| Crystal | Space group | Theory | Interband ε2 at 2 eV |
|---|---|---|---|
| SrCuZn11 | C2/m | ML-DFT-r2SCAN | 26.1 |